* Cu$_{12}$Ag$_3$Ru$_3$Pt$_2$ (P2/c): ML-r²SCAN C66 64.6 GPa
* Hg$_2$GeSiAs$_4$ (I$\bar{4}$): ML-r²SCAN F$_{vib}$(50 K) 29.0 meV atom⁻¹